Surrogate-model predictions

| Compound | Theory | Remark | Work of separation [J/m²] |
|---|---|---|---|
| Pnma SrRuO3(010) on P63/mmc WS2(0001) | ML-predicted r2SCAN+rVV10 | this method failed a lab check: work of separation | 0.76 |
| monoclinic Nb2Se3(10-1) on top of D8m W5Si3(100) | ML-predicted r2SCAN+rVV10 | - | 1.37 |
| cubic HfPdSn(100) on top of cubic KHgF3(100) | ML-predicted r2SCAN+rVV10 | - | 3.54 |
| Pm-3m CuAu3(100) on P-6m2 TaN(10-10) | ML-predicted r2SCAN+rVV10 | - | 1.91 |
| rhombohedral Ni3S2(10-11) on top of tetragonal InGaAs2(100) [zincblende (110)] | ML-predicted r2SCAN+rVV10 | this method failed a lab check: work of separation | 0.88 |
| cubic ZrRh3(111) on top of trigonal SiO2(10-10) | ML-predicted r2SCAN+rVV10 | this method failed a lab check: work of separation | 3.2 |
| cubic CoSi2(110) on top of hexagonal Sr(0001) | ML-predicted r2SCAN+rVV10 | - | 2.37 |
| Li(110) on Y-ended YB2(0001) (aluminium diboride structure) | ML-predicted r2SCAN+rVV10 | this method has passed no lab check, and failed one on pairs that react | 1.4 |
| tetragonal Pt2Si(112) on top of rhombohedral RbLaO2(10-14) | ML-predicted r2SCAN+rVV10 | this method failed a lab check: work of separation | 1.08 |
| tetragonal TiGa3(001) on top of cubic ScSe(100) | ML-predicted r2SCAN+rVV10 | - | 2.15 |
| tetragonal Mo5Ge3(100) on top of tetragonal ZrSiS(001) | ML-predicted r2SCAN+rVV10 | - | 1.26 |
| trigonal HfS2(0001) on top of rhombohedral Bi2Se3(0001) | ML-predicted r2SCAN+rVV10 | - | 0.23 |
| C11b TaNi2(110) on top of orthorhombic InS(010) | ML-predicted r2SCAN+rVV10 | this method failed a lab check: work of separation | 2.72 |
| orthorhombic CuSe2(010) on top of cubic CoSi2(111) | ML-predicted r2SCAN+rVV10 | - | 1.14 |
| P63/mmc Er(0001) on R-3m KPrO2(0001) | ML-predicted r2SCAN+rVV10 | this method failed a lab check: work of separation | 0.35 |
| Ag(111)/scheelite-type CaWO4(112) stack | ML-predicted r2SCAN+rVV10 | this method failed a lab check: a work of adhesion's change between two substrates | 0.58 |
| Cmce P(010) on Fm-3m Li2Te(110) | ML-predicted r2SCAN+rVV10 | - | 0.33 |
| TaN(11-20) [P-62m] on top of trigonal Sb2Te(0001) | ML-predicted r2SCAN+rVV10 | - | 0.43 |
| R-3m LiRhO2(10-14) on C2/m Lu2Si2O7(010) | ML-predicted r2SCAN+rVV10 | - | 1.39 |
| antifluorite Rh2P(100) on top of cubic ZrRh3(100) | ML-predicted r2SCAN+rVV10 | - | 5.55 |
| trigonal BaMg2Sb2(0001) on top of rhombohedral RbTbSe2(10-11) | ML-predicted r2SCAN+rVV10 | - | 0.44 |
| MoSi2-type OsAl2(001) on top of t-ZrO2(101) | ML-predicted r2SCAN+rVV10 | - | 1.9 |
| orthorhombic FeAl6(001) on top of hexagonal GaS(0001) | ML-predicted r2SCAN+rVV10 | this method failed a lab check: work of separation | 0.55 |
| rhombohedral LaAlO3(11-20) on top of orthorhombic GeSe(001) | ML-predicted r2SCAN+rVV10 | - | 0.65 |